Source of all values: a machine-learned model estimating the named method's output, not calculations or measurements. Some random noise has been added.

If you need the relaxed separation energy per unit area for the Re(0001)/wurtzite-type ZnO(10-10) interface with a sheet density of 6.0e14 Cl atoms per cm² (remark: this method failed a lab check: a work of adhesion's change between two substrates), estimated r2SCAN+rVV10 gives 0.4 J/m^2.
Estimated segregation energy (best interface site versus semiconductor bulk, negative values favour pile-up) for an extra Ta atom between lattice sites in the interfacial region of Al (fcc)/SiGe(110) (remark: an idealized interface) (estimated r²SCAN): about -3.1 eV.
For the interfacial segregation energy (energy at the preferred interface site, taking the semiconductor interior as zero) for NbNi3 on Si(111) with As on a host lattice site at the interface (remark: an idealized interface), the estimated r²SCAN value is -0.9 eV.
Applied to the CuAu(101)/HfO2(101) (tetragonal zirconia type) junction incorporating 8.9 atoms of F per square nanometre (remark: not checked against measurements), estimated r²SCAN gives the interfacial work of separation (both surfaces relaxed, impurity retained by the one that binds it more strongly) as 0.9 J/m^2.
Result for the complex formed by substitutional Cu and substitutional Ag in diamond-cubic Ge (Fd-3m), estimated HSE06 level, pairing energy (neutral pair from neutral constituents, energy released on pairing): 1.01 eV.
With estimated HSE06, the association energy (neutral pair from neutral constituents, energy cost of separating the pair) for O substituting for N neighboring Zr substituting for Ga in GaN is about 0.8 eV.
The predicted film-substrate work of separation (including relaxation, with the impurity remaining on the surface where it is more stable) for Al3Sc(111) bonded to rock salt-type ZrC(001) with P at an areal density of 5.3 nm^-2 in between (remark: this method has passed no lab check, and failed one on pairs that react), using estimated r2SCAN+rVV10, is 1.4 J/m^2.
Our estimated r²SCAN estimate of the relaxed work of separation (cost per unit area of detaching the film, with the impurity on the more favourable face) for the interface between W(110) and rhombohedral perovskite-type LaAlO3(10-14) containing a sheet density of 7.4e14 H atoms per cm² (remark: not checked against measurements) is 0.87 J/m^2.
The short answer is that the estimated r²SCAN bulk-to-interface transfer energy (dopant energy at the best interface site minus that in the semiconductor) for La5Si3 on Si(001) with one Na atom in an interstitial position at the interface (remark: an idealized interface) is about -1.3 eV.
The estimated HSE06 incremental interstitial binding energy for a single Cu interstitial added to the dopant-decorated vacancy AlV in germanium (remark: all defects neutral) is about 2.8 eV.
The estimated r²SCAN value of the interfacial work of separation for the interface between Co(0001) and rhombohedral oxyfluoride-type YOF(0001) containing F at a dose of 6.7e14 cm^-2 (remark: not checked against measurements) is 0.5 J/m^2.
Result for the zirconium–sulfur complex (Zr_i–S_Si) in diamond cubic Si, estimated HSE06 level, binding energy (positive if they attract) (between neutral defects): 1.63 eV.
Result for HfO2(110) (polar orthorhombic hafnia type) coated with TiAl(101), with 0.90 ML of C at the boundary (remark: this method failed a lab check: a work of adhesion's change between two substrates), estimated r2SCAN+rVV10 level, relaxed work of separation (cost per unit area of detaching the film, with the impurity on the more favourable face): 1.43 J/m^2.
What does estimated HSE06 give for the binding energy (positive if they attract) (between neutral defects) of the (V_{O}–Sb_{O}) defect complex in hexagonal La₂O₃ (P3̄m1, trigonal)? 3.7 eV.
In the estimated HSE06 description of a pair of adjacent defects in monolayer WSe2 comprising the Zn adatom and the Li-on-W substitution, the neutral-pair binding energy (positive when the pair is more stable than its separate neutral parts) is 2.5 eV.
